Estimates, from a fitted model

For each compound: ML-estimated elastic constant c44 [GPa]; ML-estimated formation enthalpy [eV/atom]; ML-estimated average volume per atom [Å³]; ML-estimated modulus of compression [gigapascals]
BiV0.8As0.2O4 | 37.7 -1.86 13.5 81
Co0.8Si0.2 (Fm-3m) | 100 -0.25 11.0 206
CsKBr2 | 4.49 -2.07 40 14.2
Zn3Pd2 | 49.7 -0.52 14.7 132
K2S0.92O0.08Br6 | 8.5 -0.94 31 15.3
Cu2SnLi | 70 -0.18 14.7 83
Nb0.3Mo0.7 | 79 -0.07 16.3 239
Ti2SN2 (P6_3/mmc) | 103 -1.60 12.2 180
ZnMg | 26.0 -0.12 17.9 52
PAg3 | 19.0 0.03 17.5 81
F | 1.66 -0.22 15.2 4.01
NaCu | 13.7 0.13 21 24.2
Ag5Ga3In2Te10 | 21.8 -0.31 31 38.1
Ti0.36V0.64 | 31.6 -0.03 15.3 135
As2NiSeO6 | 38.7 -1.23 13.1 69
Sb3.98Te3.02Mo3 | 68 -0.21 23 96